{"formula": "Zr7Bi8", "sg": "Fm-3m", "xc": "ML-r2SCAN", "formation energy per atom [eV/atom]": -0.37}
{"formula": "Pd5PtAg6", "sg": "Immm", "xc": "ML-r2SCAN", "formation energy per atom [eV/atom]": -0.04}
{"formula": "Al4GePoSe3", "sg": "No. 1", "xc": "ML-r2SCAN+rVV10", "formation energy per atom [eV/atom]": -0.60}
{"formula": "Cu9HfNb3S3Te17", "sg": "No. 9", "xc": "ML-r2SCAN+rVV10", "formation energy per atom [eV/atom]": -0.35}